Estimates from a network trained on simulations for possibly hypothetical materials (not calculations).

rhombohedral MoCo2S3 (space group R3m) by ML-r2SCAN+rVV10 => shear modulus 35 GPa